Estimates for ideal, clean interfaces

ML-r2SCAN+rVV10 gives cubic LaZn(111) grown on hexagonal TiB<sub>2</sub>(10-11) a work of interfacial separation of 2.7 J m-2.